Estimated by a model fitted to DFT

cubic CuI(100) with a cubic NiAl(110) overlayer was studied in surrogate r²SCAN+rVV10 (remark: this method failed a lab check: work of separation), where its separation work equals 0.76 J/m2.